Estimated by a model fitted to DFT

crystal & symmetry & system & functional & remark & result \\
\hline
4H-SiC & - & interstitial Ca atoms [+2] & ML-estimated HSE06 & - & long-range migration barrier 2.46 eV \\
wurtzite AlN & - & Sn_Al substitution beside Sc substituting for Al & surrogate HSE06 & shallow levels aren't counted & +1/-1 level relative to the VBM 4.36 eV \\
bixbyite Y2O3 & - & Al substituting for Y immediately neighbouring the Na-on-Y substitution & estimated HSE06 & shallow levels aren't counted & energy of the -1/-2 transition below the conduction band bottom 4.16 eV \\
monoclinic ZrO2 & - & Te on O's site next to a vacancy of Zr & ML-predicted HSE06 & shallow levels aren't counted & transition level above valence band (+4/+2) 1.44 eV \\
monoclinic HfO2 & - & 1NN complex of the O interstitial with the Cu interstitial & ML-estimated HSE06 & shallow levels aren't counted & transition level above valence band (+2/0) 1.87 eV \\
diamond cubic Si & Fd-3m & Be_i-Fe_i complex & ML-HSE06 & - & complex binding energy with E_F at the valence band's top -0.32 eV \\
Hf0.5Zr0.5O2 in hafnia's polar orthorhombic form, with Hf and Zr in alternate (001) planes & - & substitutional Be on the Hf sublattice next to Mg at a Hf site & ML-estimated HSE06 & - & binding energy (attraction positive) for Be_Hf(+1) + Mg_Hf(0) → Be_Hf–Mg_Hf(+1) 1.78 eV \\
α-Al2O3 & R-3c & nearest-neighbour configuration of As substituting for O and an extra Cu atom between lattice sites & estimated HSE06 & shallow levels aren't counted & energy of the +6/+5 transition above the valence band top 0.16 eV \\
zinc-blende InP & - & Ga at a site normally held by In adjacent to the In monovacancy & ML-estimated HSE06 & shallow levels aren't counted & -1/-2 level below the conduction band minimum 0.66 eV \\
fluorite CaF2 & - & interstitial H beside Cu on the Ca site & ML-predicted HSE06 & shallow levels aren't counted & energy of the +1/0 transition below the conduction band bottom 6.58 eV \\
β-Si3N4 & P63/m & Sb on Si's site next to interstitial vanadium (V, which isn't a vacancy) & ML-predicted HSE & shallow levels aren't counted & (+2/+3) charge transition level above the VBM 1.42 eV \\
zinc-blende GaAs & - & In substituting for Ga and the N interstitial on neighbouring sites & ML-predicted HSE06 & - & binding energy (positive if they attract) (between neutral defects) 0.09 eV \\
diamond-cubic Ge & - & extra Ni atom between lattice sites directly beside a single Ba atom replacing Ge & estimated HSE06 & shallow levels aren't counted & transition level above valence band (+1/0) 0.16 eV \\
2H-MoS2 & - & O at a site normally held by S adjacent to one N atom in an interstitial position & ML-predicted HSE06 & - & binding energy of the pair in charge state +1 0.61 eV \\
wurtzite ZnO & - & 1NN complex of a single Mg atom replacing Zn with Ge substituting for Zn & ML-predicted HSE06 & - & pair binding energy for a Fermi level at the valence band's top 0 eV \\
rutile TiO2 & P42/mnm & complex of C substituting for Ti and a Ni_i interstitial & ML-estimated HSE06 & - & binding energy (positive if they attract) (C_Ti(0) + Ni_i(+1) → C_Ti–Ni_i(+1)) 0.93 eV \\
β-Ga2O3 & C2/m & Sc on Ga's site next to interstitial Be & estimated HSE06 & - & binding energy (positive if they attract) (Sc_Ga(0) + Be_i(+2) → Sc_Ga–Be_i(+2)) 0.07 eV \\
α-quartz SiO2 & P3221 & complex of germanium at a silicon site and zinc in place of one silicon atom & ML-HSE06 & - & binding energy (positive if they attract) (Ge_Si(0) + Zn_Si(+1) → Ge_Si–Zn_Si(+1)) 0.22 eV \\
GaSb & F-43m & Ge atom at an interstitial site with charge -2, zinc-blende & ML-r2SCAN & - & energy barrier for diffusion (excluding formation) 0.89 eV \\
diamond & - & complex of a single Si atom replacing C and one Ga atom in place of a host C atom at nearest-neighbour separation & ML-estimated HSE06 & - & charge-neutral pair binding energy -0.99 eV \\
GeO2 & P42/mnm & migration of interstitial phosphorus, rutile, charge +1 & ML-predicted r2SCAN & - & kinetic barrier to long-range diffusion 1.49 eV \\
SiGe, ordered as zinc blende (the real alloy is random) & - & interstitial potassium beside a platinum atom occupying a germanium site & ML-predicted HSE06 & - & defect-pair binding energy for Pt_Ge(0) + K_i(+1) → Pt_Ge–K_i(+1) 0.32 eV \\
tetragonal SrTiO3 & - & Zr_Sr-Li_i complex & estimated HSE06 & shallow levels aren't counted & ε(+3/+2) measured down from the conduction band edge 0.13 eV \\
wurtzite GaN & - & nearest-neighbour configuration of the S-on-N substitution and Ti substituting for Ga & estimated HSE06 & - & complex binding energy with E_F at mid-gap -0.55 eV \\
InGaZnO4 & P2/m & Sn substituting for Ga directly beside the Nb_Ga substitutional defect, an ordered alloy & ML-HSE06 & - & binding energy (positive if they attract) (Nb_Ga(+2) + Sn_Ga(+1) → Nb_Ga–Sn_Ga(+3)) -0.59 eV \\
hexagonal BN & - & F atom occupying a N site paired with Sn substituting for B & estimated HSE06 & - & binding energy (positive if they attract) (F_N(-1) + Sn_B(-1) → F_N–Sn_B(-2)) 3.04 eV \\